Fm-3m Rb2Te(111) on I-42d CuBSe2(110) / ML-r²SCAN+rVV10 with HSE06 band edges / Ev(Rb2Te) - Ev(CuBSe2) 1.18 eV
cubic carbon(110) covered by silicon carbide (110) (F-43m), fit 4 / ML-r²SCAN+rVV10 with HSE06 band edges / Ev(SiC) - Ev(C) -0.46 eV
Pnma SrCO3(101) on Pna21 MgGeN2(100) / ML-r²SCAN+rVV10 with HSE06 band edges / Ev(SrCO3) - Ev(MgGeN2) -1.82 eV
orthorhombic red lead (110) covered by orthorhombic copper zinc silicon sulfide (010) / ML-r²SCAN+rVV10 with HSE06 band edges / Ev(Cu2ZnSiS4) - Ev(Pb3O4) 0.59 eV
cubic SnF3(100) covered by rhombohedral molybdenum disulfide (0001) / ML-r²SCAN+rVV10 with HSE06 band edges / Ev(MoS2) - Ev(SnF3) 2.24 eV
P2/c YTaO4(001) on Fd-3m Si(110) / ML-r²SCAN+rVV10 with HSE06 band edges / Ev(YTaO4) - Ev(Si) -4.16 eV
tetragonal copper gallium sulfide (110) covered by rhombohedral RbErO2(0001) / ML-r²SCAN+rVV10 with HSE06 band edges (remark: 4f levels left out) / Ev(RbErO2) - Ev(CuGaS2) 1.16 eV
tetragonal silver indium selenide (101) covered by cubic potassium bromide (110) / ML-r²SCAN+rVV10 with HSE06 band edges / Ev(KBr) - Ev(AgInSe2) -1.99 eV
cubic indium antimonide (100) covered by indium monoselenide (0001) (P6_3/mmc) / ML-r²SCAN+rVV10 with HSE06 band edges / Ev(InSe) - Ev(InSb) -1.36 eV
cubic copper tantalum sulfide (110) covered by monoclinic Cu2SiSe3(010) / ML-r²SCAN+rVV10 with HSE06 band edges / Ev(Cu2SiSe3) - Ev(Cu3TaS4) 0.58 eV
orthorhombic Li2PdO2(001) covered by orthorhombic SrCaGe(100) / ML-r²SCAN+rVV10 with HSE06 band edges / Ev(SrCaGe) - Ev(Li2PdO2) 2.38 eV
cubic germanium(100) covered by hafnium oxide (010) (Pbca) / ML-r²SCAN+rVV10 with HSE06 band edges / Ev(HfO2) - Ev(Ge) -4.57 eV
cubic silicon(100) covered by rhombohedral SrZrN2(10-14), fit 3 / ML-r²SCAN+rVV10 with HSE06 band edges / Ev(SrZrN2) - Ev(Si) -0.79 eV
cubic zinc telluride (110) covered by tetragonal niobium dioxide (100) / ML-r²SCAN+rVV10 with HSE06 band edges / Ev(NbO2) - Ev(ZnTe) -0.24 eV
rhombohedral yttrium oxyfluoride (0001) covered by rhombohedral Ca2PI(10-14) / ML-r²SCAN+rVV10 with HSE06 band edges / Ev(Ca2PI) - Ev(YOF) 3.62 eV
cubic indium arsenide (110) covered by cubic calcium sulfide (100) / ML-r²SCAN+rVV10 with HSE06 band edges / Ev(CaS) - Ev(InAs) -1.21 eV
cubic copper(I) bromide (100) covered by rhombohedral RbDyS2(11-20) / ML-r²SCAN+rVV10 with HSE06 band edges (remark: 4f levels left out) / Ev(RbDyS2) - Ev(CuBr) -1.00 eV
C2/c SrSiO3(11-1) on P-3m1 CaZn2P2(0001) / ML-r²SCAN+rVV10 with HSE06 band edges / Ev(SrSiO3) - Ev(CaZn2P2) -4.05 eV
P42/mnm FeF2(110) on F-43m GaAs(110) / ML-r²SCAN+rVV10 with HSE06 band edges / Ev(FeF2) - Ev(GaAs) -1.03 eV
tetragonal strontium orthotitanate (001) covered by rhombohedral La4Ti3O12(10-14) / ML-r²SCAN+rVV10 with HSE06 band edges / Ev(La4Ti3O12) - Ev(Sr2TiO4) -0.26 eV
hexagonal zinc oxide (0001)A covered by cubic sodium telluride (111) / ML-r²SCAN+rVV10 with HSE06 band edges / Ev(Na2Te) - Ev(ZnO) 0.66 eV
P-42m AgIn5Se8(001) on F-43m GaP(110) / ML-r²SCAN+rVV10 with HSE06 band edges / Ev(AgIn5Se8) - Ev(GaP) 0.05 eV
cubic magnesium ditelluride (100) covered by rhombohedral Sb2Te2Se(0001) / ML-r²SCAN+rVV10 with HSE06 band edges / Ev(Sb2Te2Se) - Ev(MgTe2) 0.68 eV
orthorhombic bismuth metasilicate (110) covered by cubic boron phosphide (100) / ML-r²SCAN+rVV10 with HSE06 band edges / Ev(BP) - Ev(Bi2SiO5) 2.30 eV
C2/c Nb2O5(111) on I-4 ZnGa2S4(100) / ML-r²SCAN+rVV10 with HSE06 band edges / Ev(Nb2O5) - Ev(ZnGa2S4) -1.46 eV
hexagonal molybdenum diselenide (0001) covered by cubic strontium fluoride (111) / ML-r²SCAN+rVV10 with HSE06 band edges / Ev(SrF2) - Ev(MoSe2) -4.12 eV
tetragonal strontium tungstate (112) covered by orthorhombic BaCu2S2(001) / ML-r²SCAN+rVV10 with HSE06 band edges / Ev(BaCu2S2) - Ev(SrWO4) 3.91 eV
cubic aluminum phosphide (110) covered by cubic strontium oxide (100), fit 2 / ML-r²SCAN+rVV10 with HSE06 band edges / Ev(SrO) - Ev(AlP) -1.39 eV
orthorhombic La2TiO5(001) covered by rhombohedral molybdenum disulfide (0001) / ML-r²SCAN+rVV10 with HSE06 band edges / Ev(MoS2) - Ev(La2TiO5) 0.48 eV
orthorhombic palladium disulfide (001) covered by monoclinic neodymium diselenide (100) / ML-r²SCAN+rVV10 with HSE06 band edges (remark: 4f levels left out) / Ev(NdSe2) - Ev(PdS2) 0.00 eV
orthorhombic antimony selenide (100) covered by orthorhombic Ba2PdF6(100), fit 2 / ML-r²SCAN+rVV10 with HSE06 band edges / Ev(Ba2PdF6) - Ev(Sb2Se3) -2.18 eV
orthorhombic CsS(011) covered by orthorhombic antimony trisulfide (100) / ML-r²SCAN+rVV10 with HSE06 band edges / Ev(Sb2S3) - Ev(CsS) -1.10 eV